Estimates for ideal, clean interfaces

Pnma NiSi(001)/Fm$\bar{3}$m Ni(111); ML-r2SCAN+rVV10; interface separation energy 4 J m⁻²
P4/mmm PdHg(110)/I4/mcm TlInTe$_{2}$(110); ML-r2SCAN+rVV10 (remark: this method failed a lab check: work of separation); interface separation energy 1 J m⁻²
interface between Ga(010) and baddeleyite-type ZrO$_{2}$(111); ML-r2SCAN+rVV10 (remark: this method failed a lab check: a work of adhesion's change between two substrates); work of interfacial separation per unit area 0.7 J m⁻²
Pm$\bar{3}$m ScPt(111)/P$\bar{3}$m1 MgBr$_{2}$(0001); ML-r2SCAN+rVV10 (remark: this method failed a lab check: work of separation); interface separation energy 0.5 J m⁻²
R-3m Bi2Te3(0001) on P-3m1 ZrS2(0001); ML-r2SCAN+rVV10; interface separation energy 0.3 J m⁻²
P63/mmc LiO(10-12) on I4/mmm Ca4Bi2O(001); ML-r2SCAN+rVV10; interface separation energy 1.4 J m⁻²
Pbcn Rh$_{2}$S$_{3}$(100)/Cmcm BaZnOS(001); ML-r2SCAN+rVV10; interface separation energy 0.6 J m⁻²
Pbam Ru$_{5}$Si$_{3}$(100)/Fm$\bar{3}$m Co$_{2}$FeSi(100); ML-r2SCAN+rVV10; interface separation energy 4.9 J m⁻²
Fm$\bar{3}$m Yb(110)/Fm$\bar{3}$m TiN(100); ML-r2SCAN+rVV10; interface separation energy 1.3 J m⁻²
Au(001) on Mo2C(110) (ζ-Fe2N structure); ML-r2SCAN+rVV10 (remark: this method has passed no lab check, and failed one on pairs that react); work of interfacial separation per unit area 3.3 J m⁻²
R$\bar{3}$m PdCoO$_{2}$(0001)/Pnma PdGe(011); ML-r2SCAN+rVV10; interface separation energy 3.7 J m⁻²
Fm$\bar{3}$m ScSb(100)/P$\bar{3}$m1 MgI$_{2}$(0001); ML-r2SCAN+rVV10 (remark: this method failed a lab check: work of separation); interface separation energy 0.2 J m⁻²
Pm-3m VTc(110) on P63/mmc Cd(10-11); ML-r2SCAN+rVV10; interface separation energy 2.9 J m⁻²
Fm$\bar{3}$m LaSe(100)/P6$_{3}$/mmc MnTe(0001); ML-r2SCAN+rVV10 (remark: this method failed a lab check: work of separation); interface separation energy 0.8 J m⁻²
I4/mcm CuAl$_{2}$(110)/Pm$\bar{3}$m YPt$_{3}$(100); ML-r2SCAN+rVV10; interface separation energy 5.2 J m⁻²
Pm$\bar{3}$m Cu$_{3}$Au(100)/R$\bar{3}$m Sr$_{3}$V$_{2}$O$_{8}$(01$\bar{1}$2); ML-r2SCAN+rVV10 (remark: this method failed a lab check: work of separation); interface separation energy 0.9 J m⁻²